Estimates for ideal, clean interfaces

Task: estimate the ML-predicted r2SCAN+rVV10 result for cubic TiIr<sub>3</sub>(100) grown on tetragonal Pd<sub>4</sub>Se(110).
Answer: work of separation 4.57 J/m²

Task: estimate the ML-predicted r2SCAN+rVV10 result for cubic V<sub>3</sub>Sn(100) grown on orthorhombic FeAl<sub>6</sub>(111).
Answer: work of separation 3.53 J/m²

Task: estimate the ML-predicted r2SCAN+rVV10 result for hexagonal Ti(0001) grown on monoclinic Pt<sub>5</sub>Se<sub>4</sub>(001).
Answer: work of separation 3.49 J/m²

Task: estimate the ML-predicted r2SCAN+rVV10 result for hexagonal Ru(0001) grown on trigonal Sm<sub>2</sub>O<sub>2</sub>S(01-11) (remark: this method failed a lab check: work of separation).
Answer: work of separation 1.63 J/m²

Task: estimate the ML-predicted r2SCAN+rVV10 result for hexagonal ZrB<sub>2</sub>(11-20) grown on TiSi<sub>2</sub>(010) [Cmcm].
Answer: work of separation 3.81 J/m²

Task: estimate the ML-predicted r2SCAN+rVV10 result for FeB-type ZrGe(001) grown on C15 YNi<sub>2</sub>(110).
Answer: work of separation 3.16 J/m²

Task: estimate the ML-predicted r2SCAN+rVV10 result for tetragonal LuVO<sub>4</sub>(100) grown on trigonal CaMg<sub>2</sub>N<sub>2</sub>(0001).
Answer: work of separation 0.85 J/m²

Q: What does ML-predicted r2SCAN+rVV10 give for Cr(110) on PbWO4(001) (scheelite structure) (remark: this method failed a lab check: a work of adhesion's change between two substrates)?
A: The work of separation is 1.73 J/m².

Q: What does ML-predicted r2SCAN+rVV10 give for fluorite-type NiSi<sub>2</sub>(110) grown on orthorhombic Ge<sub>2</sub>ON<sub>2</sub>(100) (remark: this method failed a lab check: work of separation)?
A: The work of separation is 2.47 J/m².

Task: estimate the ML-predicted r2SCAN+rVV10 result for cubic BaSnO<sub>3</sub>(110) grown on cubic CuI(100).
Answer: work of separation 0.75 J/m²

Q: What does ML-predicted r2SCAN+rVV10 give for Pbcn W2C(101) on P42/mnm Ti2N(110)?
A: The work of separation is 6.46 J/m².

Q: What does ML-predicted r2SCAN+rVV10 give for trigonal La<sub>2</sub>O<sub>2</sub>S(0001) grown on cubic BaTe(100)?
A: The work of separation is 0.6 J/m².

Q: What does ML-predicted r2SCAN+rVV10 give for P63/mmc CuS(0001) on P-6m2 MoP(10-11)?
A: The work of separation is 2.24 J/m².

Q: What does ML-predicted r2SCAN+rVV10 give for thortveitite-type In<sub>2</sub>Si<sub>2</sub>O<sub>7</sub>(010) grown on cubic KBr(110)?
A: The work of separation is 1.12 J/m².

Task: estimate the ML-predicted r2SCAN+rVV10 result for marcasite-type CuSe<sub>2</sub>(101) grown on orthorhombic BaAg<sub>2</sub>(011).
Answer: work of separation 1.53 J/m²

Task: estimate the ML-predicted r2SCAN+rVV10 result for D0a TaNi<sub>3</sub>(010) grown on B2 TiRe(110).
Answer: work of separation 5.17 J/m²

Q: What does ML-predicted r2SCAN+rVV10 give for Zr(0001) on Sr-ended SrHfO3(101) (orthorhombic perovskite structure) (remark: this method failed a lab check: a work of adhesion's change between two substrates)?
A: The work of separation is 1.58 J/m².

Task: estimate the ML-predicted r2SCAN+rVV10 result for Bi(0001)/Ta<sub>3</sub>N<sub>5</sub>(011) (pseudobrookite type) (remark: this method failed its lab check).
Answer: work of separation 0.64 J/m²

Q: What does ML-predicted r2SCAN+rVV10 give for tetragonal PaAs<sub>2</sub>(001) grown on cubic KCl(100) (remark: this method failed a lab check: work of separation)?
A: The work of separation is 0.28 J/m².

Task: estimate the ML-predicted r2SCAN+rVV10 result for Pm-3m TiIr3(100) on P-31m PbSb2O6(10-12) (remark: this method failed a lab check: work of separation).
Answer: work of separation 2.96 J/m²

Task: estimate the ML-predicted r2SCAN+rVV10 result for α2-Ti<sub>3</sub>Al(0001) grown on orthorhombic Ge<sub>2</sub>ON<sub>2</sub>(110) (remark: this method failed a lab check: work of separation).
Answer: work of separation 3.16 J/m²

Q: What does ML-predicted r2SCAN+rVV10 give for P63/m LaBr3(10-10) on R-3m BaSiF6(11-20)?
A: The work of separation is 0.21 J/m².

Task: estimate the ML-predicted r2SCAN+rVV10 result for cubic LaRh<sub>2</sub>(110) grown on cubic Yb(110).
Answer: work of separation 2.48 J/m²

Task: estimate the ML-predicted r2SCAN+rVV10 result for Pm-3m Ti3AlC(100) on P63/mmc Ta2GaC(0001).
Answer: work of separation 4.5 J/m²

Task: estimate the ML-predicted r2SCAN+rVV10 result for Cu<sub>3</sub>Au(111)/ZrSi(111) (FeB type) (remark: this method has passed no lab check, and failed one on pairs that react).
Answer: work of separation 2.75 J/m²

Q: What does ML-predicted r2SCAN+rVV10 give for cubic PtSn<sub>2</sub>(110) grown on cubic LaAlO<sub>3</sub>(110) (remark: this method failed a lab check: work of separation)?
A: The work of separation is 0.77 J/m².

Task: estimate the ML-predicted r2SCAN+rVV10 result for cubic YbHg(100) grown on hexagonal Ti<sub>2</sub>GaC(0001).
Answer: work of separation 3.05 J/m²

Q: What does ML-predicted r2SCAN+rVV10 give for rock-salt NdS(100) grown on tetragonal Sn(100)?
A: The work of separation is 1.17 J/m².

Task: estimate the ML-predicted r2SCAN+rVV10 result for cubic DyH<sub>2</sub>(111) grown on cubic TiIr<sub>3</sub>(110).
Answer: work of separation 3.33 J/m²

Task: estimate the ML-predicted r2SCAN+rVV10 result for trigonal La<sub>2</sub>O<sub>3</sub>(01-11) grown on orthorhombic InS(010).
Answer: work of separation 1.05 J/m²

Q: What does ML-predicted r2SCAN+rVV10 give for orthorhombic Cr<sub>3</sub>C<sub>2</sub>(001) grown on cubic FeRh(110)?
A: The work of separation is 4.65 J/m².

Task: estimate the ML-predicted r2SCAN+rVV10 result for tetragonal Ni<sub>2</sub>B(110) grown on tetragonal Co<sub>2</sub>B(110).
Answer: work of separation 6.6 J/m²